Estimated by a model fitted to DFT

Fm-3m LaMg3(110) on Fm-3m Pt(111) by surrogate r2SCAN+rVV10 → ideal work of separation (W$_{sep}$) 4.24 J m⁻²